Within ML-r2SCAN with HSE06 band edges, a vacancy on the Si sublattice in CaSiO3 (Pm-3m, No. 221) (optimal growth conditions for forming the defect) (remark: further charges may be stable) is found to have a formation energy with the Fermi level at midgap of 0.67 eV.